Task: estimate the ML-DFT (r2SCAN) result for Zr3Pd2Al in P4/mmm.
Answer: reflectance (λ = 633 nm) 61.3 %

Task: estimate the ML-DFT (r2SCAN) result for tetragonal InAuAg2 in I4/mmm.
Answer: reflectance (λ = 633 nm) 79.7 %

Task: estimate the ML-DFT (r2SCAN) result for Sn4PtAsS2 in P2/m.
Answer: reflectance (λ = 633 nm) 53.8 %

Q: What does ML-DFT (r2SCAN) give for tetragonal PdV4Ti5 in P-4n2?
A: The reflectance (λ = 633 nm) is 54.4 %.